Approximate values: calculated results with some random noise added.

Q: What is the approximate r2SCAN+rVV10 work of separation W$_{sep}$ for Fe(110) on Li$_2$SiO$_3$(100) (lithium metasilicate type) (remark: this method failed a lab check: a work of adhesion's change between two substrates)? A: 0.98 J/m^2.
Turning to P63mc MoN(11-20) on R-3 MgTiO3(01-12) (remark: this method failed a lab check: work of separation), the approximate r2SCAN+rVV10 work of separation W$_{sep}$ amounts to about 2.9 J/m^2.
The work of separation W$_{sep}$ for Pt$_3$Sn(111) on Ta$_2$O$_5$(100) (B-type pentoxide type) (remark: this method failed a lab check: a work of adhesion's change between two substrates), according to approximate r2SCAN+rVV10, is about 0.88 J/m^2.
The value we adopt for the approximate r2SCAN+rVV10 work of separation W$_{sep}$ of Fm-3m NiSi2(110) on Cm InGa3N4(010) [wurtzite (11-20)] (remark: this method failed a lab check: work of separation) is about 1.2 J/m^2.
With the approximate r2SCAN+rVV10 functional, the work of separation W$_{sep}$ for the Cu$_2$GeSe$_3$(010)/MoO$_3$(100) interface works out to about 1.21 J/m^2.
For R-3m Bi(01-12) on Cmcm ZrSi2(010), the approximate r2SCAN+rVV10 work of separation W$_{sep}$ is about 1.57 J/m^2.
In approximate r2SCAN+rVV10, the work of separation W$_{sep}$ associated with TiN(001) on MgTiO$_3$(0001) (ilmenite type) (remark: this method failed a lab check: a work of adhesion's change between two substrates) is about 1.0 J/m^2.
Turning to the MoSe$_2$(0001)/LaCuOSe(100) interface, the approximate r2SCAN+rVV10 work of separation W$_{sep}$ amounts to about 0.47 J/m^2.
